Estimates, from a fitted model

Columns: ML-estimated melting point [K]; ML-estimated thermal conductivity k [W/(m K)]; ML-estimated Debye temperature Θ_D [K]
CoTe: 1293 15 270
KBiHBr3O10: 634 0.75 230
K3CeI6: 857 0.63 120
Bi1.95Co0.05O3 (Ia-3, cubic): 1156 1.3 230
Sb3H5O10: 910 5.1 430
Cu1.95Zn1.1Sn0.288Ge0.672Se4: 1112 2.5 260
ZrBr4: 593 0.9 130
Cd3Ti: 1129 36 240
BBi: 1041 80 290
PrTmO3 (Pnma, orthorhombic): 2441 2.1 410
Zn0.76Fe0.24S: 1664 4.9 330
RbMgH3 (P21/c, monoclinic): 833 4.4 400
ZrN2: 2386 27 710
Cs2SeBr6 (Fm-3m, cubic): 903 0.50 120
Ca5Sr3F22 (P21212, orthorhombic): 992 1.8 360
SrIrF6: 873 1.6 260
Zn5As3H: 940 2.4 260
Ca3In2Te6: 1167 0.8 160
In2Ho: 1459 17 210
RuO4: 323 3.6 200
C2PbN4I4 (P-1, triclinic): 563 1.4 130
NiEu: 1068 15 180
W2P: 2319 15 360
ScAl13: 1016 57 470